- As<sub>0.15</sub>Sb<sub>0.05</sub>Te<sub>0.56</sub>Se<sub>0.24</sub> glass: ML-hybrid DFT (HSE06) (remark: a learned potential made the glass) predicted gap without tail states 1.35 eV
- Sn<sub>7</sub>AlRb<sub>4</sub>Ge<sub>8</sub> in R-3m: ML-r2SCAN+rVV10 predicted band gap 0.00 eV